Approximate values from a learned model for materials that may not exist (not simulated directly):

* α-Mo₂HfO₈(0001) surface: ML-r2SCAN+rVV10 E_surf 0.25 J/m2
* tetragonal GaInBaO₄ (I4̄): ML-r2SCAN electron band mass 0.40 m_e
* orthorhombic Ir₂Po₆BeSi₃(010) surface (Cmmm): ML-r2SCAN work function 4.34 eV
* tetragonal InGaP₂ (112) [zincblende (110)] on B1 LuN (100), fit 2: ML-r2SCAN+rVV10 with HSE06 band edges valence band offset ΔE_v (positive if lower in LuN) -0.06 eV
* stack of two MnSbS₃ monolayers: ML-r2SCAN+rVV10 (remark: this method failed a lab check) work of separation 0.356 J/m2
* orthorhombic Zn₃La₂ (Cmcm): ML-r2SCAN estimated band gap 0.00 eV
* hexagonal Pt₃MgSi₂ (P6₃/mmc): ML-r2SCAN shear modulus G 57 GPa
* monoclinic NbTaAg₂O₆(110) surface (C2/m): ML-r2SCAN VBM depth below vacuum 6.34 eV
* triclinic Ni₄Cu₄Sb₂O₁₃ (P1̄): ML-r2SCAN+U B_0 156 GPa
* monoclinic Sn₃Cd₂Mg₄Te₉ (C2/m): ML-HSE06 estimated band gap 0.77 eV
* Nb5Mn4Pt (P4/mmm): ML-r2SCAN Drude plasma frequency 3.81 eV
* interface of AgNbO₃ with Ba₀.₅Ca₀.₅TiO₃ grown on LaScO₃(001): an ML model of a dielectric-dependent hybrid + spin-orbit coupling (remark: this method failed a lab check) valence band offset ΔE_v (positive if lower in Ba₀.₅Ca₀.₅TiO₃) 0.51 eV